# Estimates from a network trained on simulations for materials that may not exist (not first-principles results)

Q: What does ML-r2SCAN meta-GGA give for Al2Ni3Ge [P63/mmc]?
A: The spontaneous magnetization is 0.025 T.